Machine-learning estimates, not calculations

Calculations on R3m NiS(02-21) on Cmcm Sr3Sn2O7(100) with surrogate r2SCAN+rVV10 (remark: this method failed a lab check: work of separation) yield a work of separation of 0.65 J/m². With surrogate r2SCAN+rVV10, we obtain for a cobalt aluminide (111)/rhodium(111) stack a work of separation of 4.68 J/m². With surrogate r2SCAN+rVV10, we obtain for a copper germanide (100)/PtTe(0001) stack a work of separation of 1.08 J/m². With surrogate r2SCAN+rVV10, we obtain for a manganese(II) fluoride (100)/CaCd₂Sb₂(0001) stack a work of separation of 0.46 J/m². Calculations on a rubidium oxide (110)/calcium zirconate (100) stack with surrogate r2SCAN+rVV10 yield a work of separation of 1.12 J/m². With surrogate r2SCAN+rVV10, we obtain for a nickel(001)/Al-terminated titanium aluminum carbide 312 (0001) stack (remark: this method has passed no lab check, and failed one on pairs that react) a work of separation of 4.55 J/m². Calculations on a Ni₃Ge(100)/bismuth ruthenate (100) stack with surrogate r2SCAN+rVV10 yield a work of separation of 2.45 J/m². With surrogate r2SCAN+rVV10, we obtain for a dicobalt boride (211)/nickel monoboride (111) stack a work of separation of 4.37 J/m². With surrogate r2SCAN+rVV10, we obtain for a ScPd₃(100)/hexagonal cobalt(0001) stack a work of separation of 3.6 J/m². Calculations on a titanium(III) oxide (112̄0)/strontium(101̄0) stack with surrogate r2SCAN+rVV10 yield a work of separation of 1.37 J/m². With surrogate r2SCAN+rVV10, we obtain for a CaZn₂As₂(101̄1)/RbLaS₂(0001) stack a work of separation of 0.17 J/m². Calculations on a ruthenium dioxide (110)/cubic copper(I) iodide (110) stack with surrogate r2SCAN+rVV10 (remark: this method failed a lab check: work of separation) yield a work of separation of 0.56 J/m².